Estimates from a network trained on simulations for real and hypothetical materials.

C8H24Cl4N2Zr (space group P42/mnm); ML-r2SCAN+rVV10; me*: 18.8 m_e
GeIn2Br4 (space group C2/m, no. 12); ML-hybrid DFT (HSE06); predicted band gap: 1.74 eV
fcc copper, isolated Co solute atom; ML-DFT (r2SCAN); solution energy referenced to the solute's elemental chemical potential: 0.53 eV
K3ScIn2O6 (space group C2/m, no. 12); ML-DFT (r2SCAN); effective mass of holes: 3.6 m_e
Bi3Mn/a-SiO2; ML-DFT (r2SCAN) (remark: a learned potential made the glass); rigid work of separation: 0.04 J m-2
ScCrFe (space group C2/m, no. 12); ML-DFT (r2SCAN); plasma frequency ωp: 2.43 eV
Ir5Ge (space group C2/m, no. 12); ML-DFT (r2SCAN); bulk modulus: 313 GPa
BaY3InN2 (space group P4/nmm, no. 129), (001) surface; ML-DFT (r2SCAN); electron work function: 1.88 eV
SrNiW2O8 (space group P1); ML-r2SCAN+U; bulk modulus: 87 GPa
In4Ta2O11 (space group P-1, no. 2); ML-hybrid DFT (HSE06); electronic dielectric constant: 4.37
Sr5SnGe2 (space group I4/mcm, no. 140); ML-DFT (r2SCAN); ΔEf: -0.72 eV/atom
Mg (0001) on top of CaO (001); ML-r2SCAN+rVV10 with HSE06 band edges; barrier height ΦBn: 1.89 eV
Ba8AgGa2 (space group C2/m, no. 12), (111) surface; ML-RPBE; RPBE ΔE_ads(*H): -0.53 eV
non-crystalline In2O3–B2O3–SnO2 (61.1 mol% In2O3, 15.9 mol% B2O3, 23 mol% SnO2); ML-r2SCAN+rVV10 (remark: a learned potential made the glass); tensile modulus: 104 GPa
Mg2In3Bi4 (space group C2/m, no. 12); ML-r2SCAN+rVV10; ΔEf: -0.04 eV/atom
C12H8CdN8 (space group C2/c, no. 15); ML-r2SCAN+rVV10; me*: 7.3 m_e